ML-r²SCAN+rVV10 predicts that Pd₂₅Ge₉ in P-3, No. 147 has an intensity reflection coefficient at 550 nm of 55.4 %. ML-r²SCAN shifted to the HSE06 gap gives CaAl12O19 in I-4m2 a birefringence at 589 nm of 0.0050.